According to an ML model of the study of adsorption in HSE06 (starting from r²SCAN's structures), a (01-11)-oriented Zr12BCa6N5 surface (space group P-3m1, no. 164) has an adsorption energy E_ads of N at the HSE06 level of -3.0 eV. At the ML-DFT-r2SCAN level, a-Ti23.6Ta8.3O68.1 (remark: a learned potential made the glass) shows a static k value of 27. According to ML-r²SCAN+rVV10, a-Si–Al–O–N (22.5 at.% Si, 18.4 at.% Al, 32.5 at.% O and 26.6 at.% N) (remark: a learned potential made the glass) has a formation energy of -2.1 eV/atom. At the ML-r²SCAN+rVV10, without spin-orbit coupling, over all directions level, Li3Nb3B4O15 (space group R3c) shows an electron effective mass of 3 m₀. According to ML-r²SCAN+rVV10 with HSE06 band edges, Fm-3m RbF(100) on C2/m As2S3(001), fit 2 has an E_v(RbF) - E_v(As2S3) of -2.2 eV. According to ML-DFT-r2SCAN, a-SiO2/(V,Mo)O_x/a-HfO2 (V:Mo = 75:25 in the interlayer) (remark: a learned potential made the glass; this method failed a lab check; the HfO2 is largely crystalline) has a gate threshold voltage shift of -0.24 V. At the ML-r²SCAN+rVV10 level, Ni2Se (space group C2/m, no. 12) shows an E_form of -0.2 eV/atom. According to ML-DD-RSH-CAM with spin-orbit coupling, Bi2NbTa7Na2O24 (space group P1, no. 1) has an estimated bandgap of 4.8 eV. According to ML-r²SCAN+rVV10, R-3m PtCoO2(11-20) on P-4m2 Si3Ge(110) [diamond structure (100)] (remark: this method failed a lab check) has a work per unit area to separate the interface into two free surfaces of 3.0 J/m². At the ML-DFT-HSE06 level, YLa3O6 (space group Ia-3, no. 206) (remark: without LO-TO splitting) shows a top zone-centre optical mode of 540 cm⁻¹. According to ML-DFT-r2SCAN, the (10-1) surface of La5AuTe4 (space group C2/m) has a r²SCAN ΔE_ads(F) of -2.4 eV. At the ML-r²SCAN+rVV10 level, thallium hexachloroosmate (space group Fm-3m, no. 225) shows an E_form of -1.0 eV/atom. According to ML-r²SCAN+rVV10, C14H14FPO2 (space group P-1, no. 2) has an electron effective mass of 7 m₀. According to ML-DFT-r2SCAN, HgIrZn (space group C2/m) has an unscreened plasma frequency of 4.6 eV. According to ML-DFT-r2SCAN, a (01-12)-oriented Zr5Sc2N3 surface (space group R-3m, no. 166) has an E_vac − E_F of 3.3 eV. According to ML-DFT-r2SCAN, a (100)-oriented Pt15Ni5V4Mn8 surface (space group Pnma, no. 62) has an E_vac − E_F of 4.6 eV.